# A fitted model's guesses for possibly hypothetical materials (not simulated directly)

Calculations on the (110) surface of Na3Cd2SbO6 [C2/c] with ML-r2SCAN yield an ionization potential of 4.66 eV.

With ML-r2SCAN, we obtain for a (10-1)-oriented surface of monoclinic Na3Ba2SbO6 [C2/m] an ionization potential of 3.72 eV.

Calculations on a (001)-oriented surface of tetragonal MgBaO2 [I4_1/amd] with ML-r2SCAN yield an ionization potential of 3.30 eV.

Calculations on a (10-11)-oriented surface of rhombohedral PbMgO3 [R-3] with ML-r2SCAN yield an ionization potential of 6.76 eV.

Calculations on the (111) surface of Cs2KInCl6 [Fm-3m] with ML-r2SCAN+rVV10 yield an ionization potential of 5.80 eV.

Calculations on a (001)-oriented surface of orthorhombic Eu3SbO7 [Cmcm] with ML-r2SCAN yield an ionization potential of 5.06 eV.

With ML-r2SCAN, we obtain for the (10-1) surface of LaYTaAlO7 [C2/c] an ionization potential of 6.50 eV.

Calculations on a (13-1)-oriented surface of monoclinic La2DyBWO9 [Cc] with ML-r2SCAN+U (remark: 4f levels left out) yield an ionization potential of 6.39 eV.